| Crystal | Space group | System | Method | Formation energy [eV] |
|---|---|---|---|---|
| scandium titanium molybdenum carbide (ScTiMo2C3) | Cm | neutral vacant scandium site, Sc-rich | ML-DFT-r2SCAN | 5.17 |